# A fitted model's guesses

Na3SeF (P-31c); ML-DD-r2SCANH with spin-orbit coupling; estimated VBM–CBM gap: 4.40 eV
Ca4UTa4O17 (Cmcm); ML-HSE; estimated VBM–CBM gap: 3.70 eV
PdTl2O4 (C2); ML-GW (G0W0@HSE06); estimated VBM–CBM gap: 0.80 eV
CsScO(CO3) (P-62m); ML-HSE; estimated VBM–CBM gap: 5.40 eV
Li5SbO (Ama2); ML-HSE; estimated VBM–CBM gap: 1.85 eV
Ca8Y7Ce8SbSe32 (C2/m); ML-HSEsol; estimated VBM–CBM gap: 1.95 eV
BaLaZnRuO6 (Pc); ML-HSE; estimated VBM–CBM gap: 2.72 eV
CaGa2As2 (P2/m); ML-HSE; estimated VBM–CBM gap: 0.86 eV